ML germanium monosulfide/yttrium(10-10) interface
functional: ML-r2SCAN+rVV10
unrelaxed work of separation: 5.11 J/m²

ML antimonene/bismuth(01-12) interface
functional: ML-r2SCAN+rVV10
unrelaxed work of separation: 0.34 J/m²

ML α-In2Se3 (tetrahedral indium down)/nickel(111) interface
functional: ML-r2SCAN+rVV10
unrelaxed work of separation: 1.28 J/m²

ML germanium selenide/Ti2CCl2 interface
functional: ML-r2SCAN+rVV10
unrelaxed work of separation: 0.27 J/m²

ML antimonene/iron(110) interface
functional: ML-r2SCAN+rVV10
unrelaxed work of separation: 1.65 J/m²

ML antimony telluride/zirconium nitride (100) interface
functional: ML-r2SCAN+rVV10
unrelaxed work of separation: 1.27 J/m²

monolayer Sb2Te3 on NiAl(110)
functional: ML-r2SCAN+rVV10
unrelaxed work of separation: 1.02 J/m²

ML WSSe (Se side down)/nickel ditelluride interface
functional: ML-r2SCAN+rVV10
unrelaxed work of separation: 0.30 J/m²

monolayer PdS2 on Sb(01-12)
functional: ML-r2SCAN+rVV10
unrelaxed work of separation: 0.36 J/m²

ML molybdenum disulfide/niobium carbide (100) interface
functional: ML-r2SCAN+rVV10
unrelaxed work of separation: 0.73 J/m²

ML molybdenum ditelluride/bismuth(0001) interface
functional: ML-r2SCAN+rVV10
unrelaxed work of separation: 0.30 J/m²

monolayer MoSSe (Se side down) on VSe2
functional: ML-r2SCAN+rVV10
unrelaxed work of separation: 0.32 J/m²

ML germanium monosulfide/platinum ditelluride interface
functional: ML-r2SCAN+rVV10
unrelaxed work of separation: 0.33 J/m²

ML palladium diselenide/HfSiS interface
functional: ML-r2SCAN+rVV10
unrelaxed work of separation: 0.27 J/m²

ML α-In2Se3 (tetrahedral indium down)/tungsten disilicide (110) interface
functional: ML-r2SCAN+rVV10
unrelaxed work of separation: 1.67 J/m²

monolayer ZrSe2 on As(0001)
functional: ML-r2SCAN+rVV10
unrelaxed work of separation: 0.30 J/m²

ML molybdenum diselenide/Td-WTe2 interface
functional: ML-r2SCAN+rVV10
unrelaxed work of separation: 0.27 J/m²

ML platinum ditelluride/tantalum carbide (100) interface
functional: ML-r2SCAN+rVV10
unrelaxed work of separation: 0.96 J/m²

monolayer PtS2 on Cu(100)
functional: ML-r2SCAN+rVV10
unrelaxed work of separation: 1.40 J/m²

ML molybdenum disulfide/purple plague (111) interface
functional: ML-r2SCAN+rVV10
unrelaxed work of separation: 0.72 J/m²

monolayer GeS on As(01-12)
functional: ML-r2SCAN+rVV10
unrelaxed work of separation: 0.40 J/m²

ML antimony telluride/tantalum(110) interface
functional: ML-r2SCAN+rVV10
unrelaxed work of separation: 4.02 J/m²

ML zirconium triselenide/nickel ditelluride interface
functional: ML-r2SCAN+rVV10
unrelaxed work of separation: 0.35 J/m²

monolayer phosphorene on As(0001)
functional: ML-r2SCAN+rVV10
unrelaxed work of separation: 0.31 J/m²

ML MoSSe (Se side down)/iridium(110) interface
functional: ML-r2SCAN+rVV10
unrelaxed work of separation: 1.68 J/m²

monolayer GaTe on Ti3C2Cl2
functional: ML-r2SCAN+rVV10
unrelaxed work of separation: 0.21 J/m²

monolayer MoS2 on HfSiS
functional: ML-r2SCAN+rVV10
unrelaxed work of separation: 0.30 J/m²

ML tungsten disulfide/iridium oxide (110) interface
functional: ML-r2SCAN+rVV10
unrelaxed work of separation: 0.55 J/m²

ML antimonene/cobalt disilicide (110) interface
functional: ML-r2SCAN+rVV10
unrelaxed work of separation: 1.36 J/m²

ML tungsten disulfide/copper(100) interface
functional: ML-r2SCAN+rVV10
unrelaxed work of separation: 0.95 J/m²

monolayer MoSSe (Se side down) on TiTe2
functional: ML-r2SCAN+rVV10
unrelaxed work of separation: 0.28 J/m²

monolayer α-In2Se3 (octahedral In down) on IrO2(110)
functional: ML-r2SCAN+rVV10
unrelaxed work of separation: 0.96 J/m²